Estimates from a network trained on simulations for known or invented materials (not calculations):

compound	space group	case	functional	remark	result
Cu(111) on OsB2(110) (ruthenium diboride structure)	-	-	ML-r2SCAN+rVV10	this method failed a lab check	ideal work of separation 3.49 J m⁻²
Pm-3m Ba3SnO(110) on Pnma CaSnO3(010)	-	-	ML-r2SCAN+rVV10 with HSE06 band edges	this method failed a lab check	electron injection barrier 0.34 eV
monoclinic Hf₁₂Mn₃In₉B₁₆(001) surface	P2/m	-	ML-r2SCAN	-	γ_surf 0.57 J m⁻²
cubic CaTb₂S₄(100) surface	Fd3̄m	-	an ML model of the study of adsorption in HSE06 (starting from r2SCAN's structures)	-	adsorption energy E_ads of CO calculated with the HSE06 hybrid functional -0.34 eV
Ca4CdIn7Ag7Ge7S33	I-4m2	-	ML-r2SCAN	-	estimated bandgap 1.70 eV
rhombohedral titanium disulfide	R3̄m	S_Ti–Ti_S double antisite, charge: 0	ML-r2SCAN+rVV10	-	E_f (close antisite pair) 4.84 eV
orthorhombic LaCu₃NiPt₅	Imm2	-	ML-r2SCAN	-	bulk modulus K 180 GPa
orthorhombic K₃Na₃Gd₂P₄(120) surface	Ama2	-	ML-r2SCAN	-	γ_surf 0.50 J m⁻²